ML estimates for materials that may not exist (not simulated directly):

Co₄MgO₈ (space group C2/m, no. 12) was studied in ML-r2SCAN+U, where its magnetisation equals 0.027 T.

Fe₃O₂₄Ta₈ (space group Pmm2, no. 25) was studied in ML-r2SCAN+U, where its magnetisation equals 0.007 T.